Surrogate-model predictions for materials that may not exist (not first-principles results).

[ML-r2SCAN] CsK3Ba4Na4Mg4I24 in P21/c: ε∞ (r2SCAN) = 3.36
[ML-HSE06] trigonal RhFeRaS₆ in P312: optical dielectric constant = 9.7
[ML-HSE06] Ba3SrCa2BiO4F7 in P-1: optical dielectric constant = 2.92
[ML-r2SCAN] cubic NbLaBa₂O₆ in Fm3̄m: ε∞ (r2SCAN) = 4.45